Estimates, from a fitted model

# ML-estimated hardness [GPa]
RbGa is 1.0
BrHf (Fm-3m, #225) is 2.6
H24MgNb2O18 is 1.2
Sn0.3Ge0.7Au5 (R32, #155) is 2.0
PCu5Sn2 (P63/mmc) is 3.7
Zr0.93Ti0.07S3 is 3.3
Pb2V (P6222, #180) is 1.5
C3STa4 is 10
Hf3Zn0.68Ge1.32 is 7.0
Cu2GaO4 is 7.5
Ta0.01Nb1.93Fe0.07Sn0.06Pb0.94O6 is 4.6
Bi2Cd is 0.76
Gd2.93Nd0.07Sc1.994Cr0.006Ga3O12 is 11
C5HfMoTaTiV is 27
Al2C3Ni5 is 5.6
CrCuGeNi is 3.4
Ca8.9SmMo3.1 is 1.1
scandium tellurate is 8
SSb is 1.0
Hf0.64Zr0.36B2 is 20
Mn2AlO2 is 9
Ti5Sn2C3 is 3.9
FeB3.6O0.4 is 19
Li7PS6 is 2.1